Q: What does ML-r2SCAN give for La2ZrO5 [R3m]?
A: The incompressibility is 139 GPa.

Q: What does ML-r2SCAN+rVV10 with HSE06 band edges give for the NiSi(111)/InGaO₃(101̄2) interface (remark: this method failed a lab check)?
A: The n-type Schottky barrier height is -0.15 eV.

Task: estimate the ML-r2SCAN result for Zr₇Pt₄(112) [P1̄].
Answer: vacuum work function 3.79 eV

Task: estimate the ML-r2SCAN result for MgCo14Si7Ni7Ru3 [F-43m].
Answer: intraband plasma frequency 3.09 eV

Task: estimate the ML-r2SCAN+rVV10 result for melt-quenched amorphous Ga₂₇Te₁₇Se₄₆S₁₀ (at.%) (remark: a learned potential made the glass).
Answer: density ρ 4.67 g/cm3

Task: estimate the ML-r2SCAN result for CaPt₄Ag [F4̄3m].
Answer: electrical resistivity at 300 K 18.3 μΩ-cm

Task: estimate the ML-r2SCAN with HSE06's shift result for amorphous Si47Hf46Zr7 oxynitride with 43% N (remark: a learned potential made the glass; this method failed a lab check).
Answer: predicted optical band gap E_g from the Tauc plot 3.82 eV

Q: What does ML-r2SCAN+U give for PaV(AsO₄)₂ [P3̄m1]?
A: The heat of formation is -2.26 eV/atom.

Task: estimate the ML-r2SCAN result for a film of Zr₃Sn on a-Al₂O₃ (remark: a learned potential made the glass).
Answer: ideal work of separation with unrelaxed surfaces 1.87 J m⁻²

Task: estimate the ML-r2SCAN result for a neutral Sb monovacancy (V_Sb) in ScSbN [I4/mmm] (Sb-rich growth conditions).
Answer: E_f 0.25 eV

Q: What does ML-r2SCAN+rVV10 with HSE06 band edges give for 1L PdSe₂/Ni(111) (remark: this method failed a lab check)?
A: The n-type Schottky barrier height is 1.03 eV.

Task: estimate the ML-r2SCAN result for S₂Cu₅Si₂(001) [C2/m].
Answer: vacuum work function 4.88 eV